Sr3Te2O9 [P-1, #2]; ML-HSE06; electronic polarisability 21 Å³ per formula unit